A fitted model's guesses for materials that may not exist

HfN(100)/single-layer MoSSe (S side down) | ML-r²SCAN+rVV10 | work of adhesion W_adh for rigid separation 1.66 J m⁻²